Estimates, from a fitted model

Columns: ML-estimated lattice constant a [Å]; ML-estimated thermal conductivity [W/(m K)]; ML-estimated highest phonon frequency [cm-1]
P4132 Pd2Mo3Sn: 6.54 13.4 270
P4bm Y3C6N11: 9.17 6.6 2300
Fd-3m Dy1.94La0.06Zr2O7: 10.30 1.78 780
P-31m Cu3O: 4.403 2.91 520
P63/mcm Y3TiSb5: 8.91 10.4 230
P4/mmm SrNd0.9Gd0.1FeCuO5.08: 3.865 3.87 650
P42/n La0.9Ca0.1Ir4B4: 8.59 7.3 800
P6/mmm DyFe3B2: 5.086 14.3 610
I4/mmm Ba0.5Ca0.5Ni1.97As2: 4.078 14.5 250
P-62m Zr6In2Rh: 8.24 10.7 230
R-3 Sr3LiH6S8O24: 8.80 1.15 2000
I41/amd In0.93Mo0.07PO4: 7.78 6.3 1200
Fm-3m Ba2Nd0.09Mn0.91MoO6: 8.29 2.36 790
I41/a PbMo0.98W0.02O4: 5.443 1.70 890
R-3m Ge2Sb2Se3S2: 4.253 0.70 290
Fm-3m Li2MnP6PdC6: 10.41 3.88 1500
P4/nmm TbAu0.74S0.475Se1.425: 6.53 0.95 280
R-3m La0.1Gd0.9: 5.384 6.1 120
Fm-3m Sc6Co7Al16: 9.72 7.4 410
P6/mmm Dy2(PdNi)5: 4.698 42.3 290
R-3m Ba2CuN2F: 4.441 1.87 940
P4mm PbHf0.0112Zr0.1288Ti0.56Pd0.3O3: 4.068 1.59 780
P4mm Ti0.48Ru0.52PbO3: 3.919 2.15 740
Pm-3m GaCu3C: 3.797 18.1 640